Estimated by a model fitted to DFT

ML-r2SCAN run on wurtzite GaN, interstitial Fe atom with charge 0 finished: rate-limiting migration barrier = 0.89 eV
estimated HSE06 run on monoclinic HfO2, Ag on Hf's site next to Nb on Hf's site finished: binding energy of the neutral pair = 3.29 eV
ML-HSE06 run on 4H-SiC (P63mc), single C vacancy immediately neighbouring a single P atom replacing Si (remark: shallow levels aren't counted) finished: 0/-1 level, VBM-referenced = 2.29 eV
ML-HSE06 run on α-Al2O3, Ta on the Al sublattice adjacent to Cl occupying one O site finished: association energy for Cl_O(+1) + Ta_Al(+1) → Cl_O–Ta_Al(+2) = -0.27 eV